Estimated by a model fitted to DFT

{"formula": "MgO (magnesium oxide)", "case": "Zr–In complex (Zr_Mg–In_Mg)", "xc": "ML-predicted HSE06", "binding energy (positive if they attract) (between neutral defects) [eV]": 0.47}
{"formula": "cubic CaF2 (calcium fluoride)", "sg": "Fm-3m, No. 225", "case": "N–Mn complex (N_F–Mn_Ca)", "xc": "ML-estimated HSE06", "remark": "shallow levels aren't counted", "transition level above valence band (-2/-3) [eV]": 8.51}
{"formula": "tetragonal strontium titanate", "sg": "I4/mcm, No. 140", "case": "N–Mn complex (N_O–Mn_Sr)", "xc": "ML-HSE06", "remark": "shallow levels aren't counted", "transition level above valence band (+8/+6) [eV]": 0.45}
{"formula": "monoclinic ordered Hf0.5Zr0.5O2", "sg": "Pc, No. 7", "case": "Sc–Be complex (Sc_Hf–Be_Zr), modeled as an ordered alloy", "xc": "ML-estimated HSE06", "remark": "shallow levels aren't counted", "transition level above valence band (0/-1) [eV]": 1.08}
{"formula": "monoclinic hafnium oxide", "case": "vacancy–Ag complex (V_O–Ag_Hf)", "xc": "ML-HSE06", "binding energy (positive if they attract) (Fermi level at the host's own trapped hole's level) [eV]": 0.69}
{"formula": "monoclinic InGaZnO4 (IGZO)", "sg": "P2/m, No. 10", "case": "Ti–Se complex (Ti_In–Se_O), modeled as an ordered alloy", "xc": "surrogate HSE06", "binding energy (positive if they attract) (Se_O(+2) + Ti_In(+1) → Se_O–Ti_In(+3)) [eV]": -0.5}
{"formula": "rutile tin dioxide", "sg": "P42/mnm, No. 136", "case": "complex of vanadium at an interstitial site and Sb substituting for Sn", "xc": "ML-predicted HSE06", "remark": "shallow levels aren't counted", "transition level above valence band (+3/+2) [eV]": 2.01}
{"formula": "CdTe", "sg": "F-43m", "case": "B migration by the interstitial mechanism, zinc-blende, charge -1", "xc": "estimated r2SCAN", "migration barrier [eV]": 0.76}